formula  space group  system  method  remark  result
monoclinic LuTlCl6  P2/m  -  ML-r2SCAN  -  modulus of elasticity in shear 6 GPa
Si0.21875Ge0.78125/Sn heterostructure, pseudomorphic on Ge(110)  -  -  ML-HSE06 + SOC  this method failed a lab check  valence-band edge of Si0.21875Ge0.78125 above that of Sn -0.3 eV
monoclinic HgPbRbBr5  C2/c  (301) facet, from the bulk band edges  ML-r2SCAN+rVV10  -  valence band maximum below the vacuum level 6.4 eV
Ac3Co2MnO9  P-3m1  -  ML-HSE06  -  estimated E_g 0.2 eV
Br solute in Pd at 450 K  -  -  ML-r2SCAN  -  intergranular segregation free energy -0.8 eV
tetragonal HoBC  P4122  -  ML-r2SCAN+rVV10  -  E_f -0.7 eV per atom
rhombohedral BiAc3Cs4S8  R-3m  -  ML-r2SCAN+rVV10  -  estimated E_g 2.9 eV
CaSeO3  P21  -  ML-r2SCAN  -  modulus of elasticity in shear 23 GPa
rhombohedral Zn16AuMg2  R3m  -  ML-r2SCAN, quasi-harmonic to first order  -  r²SCAN orientation-averaged coefficient of linear thermal expansion at 300 K 21 ppm/K
In0.5Al0.4375Ga0.0625As/Hg0.375Zn0.1875Cd0.3125Mg0.125Se on InP(001)  -  -  ML-HSE06 + SOC  this method failed a lab check  conduction-band edge of Hg0.375Zn0.1875Cd0.3125Mg0.125Se above that of In0.5Al0.4375Ga0.0625As -0.7 eV
trigonal Mg2BaSb2  P-3m1  (0001) facet, from the bulk band edges  ML-HSE06  -  valence band maximum below the vacuum level 4.2 eV
hexagonal CuNi4Tb  P-6m2  -  ML-r2SCAN  -  plasma frequency 3.7 eV
orthorhombic RuNbGe  Ima2  -  ML-r2SCAN  -  plasma frequency 2.1 eV
glassy Hf0.63Ba0.3Si0.07O0.68N0.68  -  -  ML-r2SCAN  a learned potential made the glass  static dielectric constant ε_0 18
rhombohedral GePd3O8  R-3m  -  ML-r2SCAN and HSE06  -  ε(0) 10
monoclinic Ga2TeF4  Pc  -  ML-r2SCAN  -  electron effective mass 0.4 m_0
orthorhombic AgZn2Pt3  Pmmm  (212) facet  ML-r2SCAN+rVV10  -  WF 5.0 eV
CaSe (100)/Ga2Se3 (010) stack  -  -  ML-r2SCAN+rVV10 with HSE06 band edges  -  valence-band edge of CaSe above that of Ga2Se3 -0.4 eV
glassy Se39Ti36Ge25  -  -  ML-r2SCAN  a learned potential made the glass  static dielectric constant ε_0 21
tetragonal PbTh  I41/amd  -  ML-r2SCAN  -  modulus of elasticity in shear 29 GPa
trigonal AlGaMgF6  P312  -  ML-HSE06  -  estimated E_g 5.8 eV
hexagonal BN (0001)/Nb2O5 (100) stack  -  -  ML-r2SCAN+rVV10 with HSE06 band edges  -  valence-band edge of BN above that of Nb2O5 2.2 eV
triclinic Li4SrBaSi2Te8  P1  T = 300 K  ML-r2SCAN+rVV10  -  phonon thermal conductivity of the isotopically pure crystal 0.6 W/m-K
tetragonal Ag4Ca  I4/m  (101) facet  ML-r2SCAN  -  oxygen adsorption energy calculated with the r²SCAN functional -0.6 eV
cubic Zr4CaCu3O12  Im-3  -  ML-r2SCAN  -  estimated E_g 1.5 eV
Rb2SiS3  Cmc21  -  ML-r2SCAN+rVV10  -  effective mass of holes 3.0 m_0
monoclinic Pd2Ti6C  P21/c  -  ML-r2SCAN  -  estimated E_g 0.0 eV
β-Al1.25In0.5Ga0.25O3/β-Al1.5In0.5O3 on β-In0.25Ga1.75O3(010)  -  -  an ML model of a dielectric-dependent hybrid + SOC  this method failed a lab check  valence-band edge of β-Al1.25In0.5Ga0.25O3 above that of β-Al1.5In0.5O3 0.1 eV
Tb2SiO5  C2/c  Sb on O's site  ML-r2SCAN with HSE06 band edges  further charges may be stable; 4f levels left out  (0/+) charge transition level above the VBM 3.3 eV
hexagonal Mn3GdNO8  P6122  -  ML-r2SCAN+U and HSE06  -  ε_inf 4.5
single-layer PdS2/Sn (100) interface  -  -  ML-r2SCAN+rVV10 with HSE06 band edges  this method failed a lab check  electron barrier height 0.5 eV
tetragonal K2GeBr2F4  I4/mmm  -  ML-optB86b-vdW  -  estimated E_g 3.6 eV